Estimated by a model fitted to DFT

Calculations on Te migration by the vacancy mechanism in HfO2 (space group P21/c) (monoclinic, on O's site, paired with a vacancy of O, charge +2) with surrogate HSE06 yield an energy barrier for diffusion (excluding formation) of 2.98 eV.
Calculations on I interstitial in charge state +1 in bixbyite Sc2O3 with surrogate r2SCAN yield a hopping barrier for long-range diffusion of 1.54 eV.
With ML-estimated r2SCAN, we obtain for substitutional Sr on the C sublattice diffusing with a C vacancy in TiC (rock-salt) a rate-limiting migration barrier of 4.56 eV.
With estimated HSE06, we obtain for Au atom at an interstitial site in charge state -1 in GaN (space group P63mc) (wurtzite) a migration barrier of 0.9 eV.